In place of calculations or measurements, all entries below give a machine-learned model's estimate of what the named method would yield. Some random noise has been added.

ML-r2SCAN | the RuAl(110)/Hf-ended orthorhombic perovskite-type SrHfO3(101) interface after the addition of Si at an areal density of 5.3 nm^-2 (remark: not checked against measurements) | relaxed work of adhesion | 1.58 J/m²
For Ta(110) on wurtzite-type BeO(11-20) with 9.0e14 atoms/cm² of P where the two meet (remark: this method failed a lab check: a work of adhesion's change between two substrates), the work of separation after relaxation expected from ML-r2SCAN+rVV10 is 0.4 J/m².
ML-r2SCAN+rVV10 predicts the relaxed work of adhesion for Sb(0001) on TaN-ended ε-TaN-type TaN(11-21) with 1.3e15 H atoms per square centimetre between them (remark: this method has passed no lab check, and failed one on pairs that react) to be 0.43 J/m².
Checked the ML-r2SCAN interfacial work of separation (both surfaces relaxed, impurity retained by the one that binds it more strongly) for Cr(110) deposited over Mn at 9.6 atoms per nm² on C-ended WC(0001) (tungsten carbide structure) (remark: not checked against measurements) and got 4.19 J/m2.
